{"compound": "Tl(0001) on CaTiO3(100) (orthorhombic perovskite structure)", "method": "ML-r²SCAN+rVV10", "remark": "this method failed a lab check", "min(W_sep, 2γ_metal) [J m⁻²]": 0.5}
{"compound": "Zr2GeN", "space_group": "R-3m, rhombohedral", "method": "ML-DFT (r2SCAN)", "ratio of absorption cross-section to particle volume for a small sphere suspended in water at wavelengths of 700 to 1350 nm [μm²/μm³]": 5.2}
{"compound": "ScAgSn", "space_group": "P63mc, hexagonal", "method": "ML-DFT (r2SCAN)", "mean sound velocity v_m [km/s]": 2.8}
{"compound": "Ba2W3BiSb4", "space_group": "P-4m2, tetragonal", "method": "ML-DFT (r2SCAN)", "reflectance at 650 nm [%]": 45}
{"compound": "Cd4Ti4GeSi3O20", "space_group": "P1, triclinic", "method": "ML-DFT (r2SCAN)", "Debye temperature (Θ_D) [K]": 523}
{"compound": "La4Y3Ir2", "space_group": "P2/m, monoclinic", "method": "ML-DFT (r2SCAN)", "lightness in the CIE L*a*b* color space": 78}
{"compound": "LaZn12", "space_group": "I4/mmm, tetragonal", "method": "ML-DFT (r2SCAN)", "figure of merit ρ_0λ [×10⁻¹⁶ Ω m²]": 16}
{"compound": "BaAgLiSnTe4", "space_group": "Cc", "method": "ML-hybrid DFT (HSE06)", "predicted smallest direct band-gap energy E_g,dir [eV]": 1.1}
{"compound": "Yb8Sn11", "space_group": "Imm2", "method": "ML-DFT (r2SCAN)", "elastic tensor component C44 [GPa]": 26}
{"compound": "WFeAs4", "space_group": "P21/c, monoclinic", "method": "ML-DFT (r2SCAN)", "elastic tensor component C66 [GPa]": 119}
{"compound": "TaNi3 on AlAs(001)", "method": "ML-r²SCAN with HSE06 band edges", "remark": "this method failed a lab check", "p-type barrier height [eV]": 1.1}
{"compound": "Co2NiPdN", "space_group": "P4/mmm, tetragonal", "method": "ML-DFT (r2SCAN)", "relative change in magnetic moment per unit volumetric strain, (dM/M)/(dV/V)": 0.6}